Surrogate-model predictions

compound & space group & system & theory & result \\
\hline
monoclinic HfO2 & - & (C(O)–Re(Hf)) defect complex & ML-HSE06 & complex binding energy for C(O)•••• + Re(Hf)• ⇌ (C(O)–Re(Hf))••••• (positive if bound) -0.19 eV \\
4H-CSi & P63mc & (F(Si)–Ge(Si)) defect complex & ML-predicted HSE06 & complex binding energy for neutral defects (positive if bound) 0.31 eV \\